# Learned estimates of DFT results for possibly hypothetical materials

Calculations on Li₈CaZn₃O₈ in Cc with ML-DFT-r2SCAN yield an electron polaron binding of 147 meV.
With ML-DFT-HSE06, we obtain for YBiMo₂N₆ in R3 a predicted band gap with spin-orbit coupling of 1.72 eV.
With ML-r²SCAN with spin–orbit coupling, we obtain for C₁₄H₁₀Br₂N₂ in P2₁/c a r2SCAN gap with the coupling of 2.40 eV.
With ML-r²SCAN+rVV10, we obtain for Th₄AsTe₃ in P4/nmm a resistivity times mean free path along best axis of 12.9 ×10⁻¹⁶ Ω m².